Zr2Cu on AlN(000-1) was studied in ML-r²SCAN with HSE06 band edges (remark: this method failed a lab check), where its electron injection barrier equals 1.18 eV.